Within ML-r2SCAN+rVV10, the Pb(111)/V-terminated 211 MAX-structured V2AlC(0001) interface (remark: this method failed a lab check) is found to have a work of separation of 2.72 J/m².

the Zr(0001)/ZrO2(100) (polar orthorhombic hafnia type) interface was studied in ML-r2SCAN+rVV10 (remark: this method failed a lab check), where its work of separation equals 2.70 J/m².

the Na(110)/antifluorite-structured Li2O(110) interface was studied in ML-r2SCAN+rVV10 (remark: this method failed a lab check), where its work of separation equals 0.47 J/m².

the Ta(110)/Ta-terminated TaN(10−11) (tungsten carbide type) interface was studied in ML-r2SCAN+rVV10 (remark: this method failed a lab check), where its work of separation equals 4.53 J/m².

Within ML-r2SCAN+rVV10, the W(110)/orthorhombic perovskite-structured CaTiO3(100) interface (remark: this method failed a lab check) is found to have a work of separation of 1.98 J/m².

Within ML-r2SCAN+rVV10, the NiAl(110)/Zr-terminated orthorhombic perovskite-structured SrZrO3(101) interface (remark: this method failed a lab check) is found to have a work of separation of 1.45 J/m².

Within ML-r2SCAN+rVV10, the Fe(110)/ruthenium diboride-structured OsB2(210) interface (remark: this method failed a lab check) is found to have a work of separation of 4.12 J/m².

Within ML-r2SCAN+rVV10, Pb(001) on TaB(101) (CrB structure) (remark: this method failed a lab check) is found to have a work of separation of 1.79 J/m².

the V(110)/anti-CdI2-structured Ta2C(01−12) interface was studied in ML-r2SCAN+rVV10 (remark: this method failed a lab check), where its work of separation equals 4.46 J/m².

Within ML-r2SCAN+rVV10, the Pt(001)/CuAl2-structured W2B(101) interface (remark: this method failed a lab check) is found to have a work of separation of 5.49 J/m².

Within ML-r2SCAN+rVV10, the Pt3Sn(111)/Ru-terminated caesium chloride-structured RuSi(111) interface (remark: this method failed a lab check) is found to have a work of separation of 3.23 J/m².

the Al3Sc(111)/rhombohedral MoB2-structured MoB2(10−14) interface was studied in ML-r2SCAN+rVV10 (remark: this method failed a lab check), where its work of separation equals 3.00 J/m².

the Cu(111)/rhombohedral MoB2-structured MoB2(01−12) interface was studied in ML-r2SCAN+rVV10 (remark: this method failed a lab check), where its work of separation equals 3.26 J/m².

Within ML-r2SCAN+rVV10, the Al3Sc(111)/anti-CdI2-structured Nb2C(01−11) interface (remark: this method failed a lab check) is found to have a work of separation of 3.05 J/m².

the CuPd(110)/Mg-terminated aluminium diboride-structured MgB2(0001) interface was studied in ML-r2SCAN+rVV10 (remark: this method failed a lab check), where its work of separation equals 3.45 J/m².

Within ML-r2SCAN+rVV10, the Zr(0001)/orthorhombic perovskite-structured SrHfO3(001) interface (remark: this method failed a lab check) is found to have a work of separation of 2.12 J/m².

Within ML-r2SCAN+rVV10, the Nb(110)/BN(0001) (layered boron nitride type) interface (remark: this method failed a lab check) is found to have a work of separation of 0.65 J/m².

CuAu(101) on SiO2(0001) (quartz structure) was studied in ML-r2SCAN+rVV10 (remark: this method failed a lab check), where its work of separation equals 0.33 J/m².

the Ag(111)/CrB-structured NbB(010) interface was studied in ML-r2SCAN+rVV10 (remark: this method failed a lab check), where its work of separation equals 2.79 J/m².

the Pd(001)/thortveitite-structured Y2Si2O7(110) interface was studied in ML-r2SCAN+rVV10 (remark: this method failed a lab check), where its work of separation equals 1.15 J/m².

Within ML-r2SCAN+rVV10, the Pb(111)/Ti-terminated Mn5Si3-structured Ti5Si3(0001) interface (remark: this method failed a lab check) is found to have a work of separation of 1.91 J/m².

the Pb(111)/bixbyite-structured Y2O3(110) interface was studied in ML-r2SCAN+rVV10 (remark: this method failed a lab check), where its work of separation equals 0.67 J/m².

Within ML-r2SCAN+rVV10, the Sr(001)/C-terminated tungsten carbide-structured MoC(0001) interface (remark: this method failed a lab check) is found to have a work of separation of 3.11 J/m².

Within ML-r2SCAN+rVV10, the Os(0001)/scheelite-structured CaWO4(112) interface (remark: this method failed a lab check) is found to have a work of separation of 0.91 J/m².

Within ML-r2SCAN+rVV10, the Ce(111)/molybdenum disilicide-structured WSi2(110) interface (remark: this method failed a lab check) is found to have a work of separation of 3.36 J/m².

the TiN(001)/In2O3(11−20) (corundum type) interface was studied in ML-r2SCAN+rVV10 (remark: this method failed a lab check), where its work of separation equals 2.02 J/m².

the Ba(110)/V-terminated aluminium diboride-structured VB2(0001) interface was studied in ML-r2SCAN+rVV10 (remark: this method failed a lab check), where its work of separation equals 2.00 J/m².

the Cu(111)/ThH2-structured Pt2Si(101) interface was studied in ML-r2SCAN+rVV10 (remark: this method failed a lab check), where its work of separation equals 2.87 J/m².

Within ML-r2SCAN+rVV10, the Sn(100)/CrB-structured TaB(111) interface (remark: this method failed a lab check) is found to have a work of separation of 2.26 J/m².

K(110) on NiSi2(111) (fluorite structure) was studied in ML-r2SCAN+rVV10 (remark: this method failed a lab check), where its work of separation equals 1.21 J/m².

Ru(0001) on MgO(110) (rock salt structure) was studied in ML-r2SCAN+rVV10 (remark: this method failed a lab check), where its work of separation equals 2.16 J/m².

Within ML-r2SCAN+rVV10, Ru(0001) on Pd2Si(10−11) (Fe2P structure) (remark: this method failed a lab check) is found to have a work of separation of 3.53 J/m².